amorphous Co0.45Te0.4Si0.15 / ML-r2SCAN meta-GGA (remark: a learned potential made the glass) / mass density ρm 6.60 g/cc
LaSc(BO3)2 (P21/m) / ML-r2SCAN meta-GGA / high-frequency dielectric constant 3.59
CaCN2(01-12) [R-3m]/CuBSe2(101) [I-42d] interface / ML-r²SCAN+rVV10 with HSE06 band edges / Ev(CaCN2) - Ev(CuBSe2) -1.62 eV
GaAs/GaAs1−xPx (x = 0.5625) heterojunction grown on Ge(001) / ML-HSE06+SOC (remark: this method failed a lab check) / Ev(GaAs) - Ev(GaAs0.4375P0.5625) 0.14 eV
As2 Mg1 Pd5 (Immm, #71) / ML-r2SCAN meta-GGA / unscreened plasma frequency ωp from the r²SCAN functional 3.75 eV
RbKRuF6 (P312) / ML-r2SCAN meta-GGA / mh* 39 m₀
Sr3Nb6RhCl6F17 (C2/m) / ML-r2SCAN meta-GGA (remark: without LO-TO splitting) / highest-frequency Γ mode without LO–TO splitting 591 cm-1
As2 Ba3 S6 (R3c, #161) / ML-HSE06 with spin-orbit coupling / predicted band gap Eg 2.95 eV
amorphous Si0.47Y0.24Sr0.22Ti0.07Ox / ML-r2SCAN meta-GGA (remark: a learned potential made the glass) / formation energy -3.28 eV per atom
amorphous hafnium aluminum boron oxynitride (Hf0.42Al0.37B0.21O0.734N0.651) / ML-r²SCAN+rVV10 (remark: a learned potential made the glass) / mass density ρm 6.44 g/cc
crystalline MoW in contact with a-HfO2, with 4.5 interfacial O atoms per nm² / ML-r2SCAN meta-GGA (remark: a learned potential made the glass; this method failed a lab check) / gate electrode EWF 4.20 eV
Se1 Te2 Zn3 (Cc, #9) / ML-r²SCANh / ε(0) 9.7
Zn3Os in contact with a-HfO2 / ML-r2SCAN meta-GGA (remark: a learned potential made the glass) / work per unit area to separate the interface without relaxation 1.20 J m-2
ScAg4 on Ga2AsP(001) / ML-r2SCAN meta-GGA / interfacial energy 0.27 J m-2
Al1 La3 Sn2 (Pnma, #62) / ML-r2SCAN meta-GGA / modulus of elasticity in shear 30.0 GPa
amorphous Ge61Se39 / ML-r²SCAN+D3 (remark: a learned potential made the glass) / formation energy -0.06 eV per atom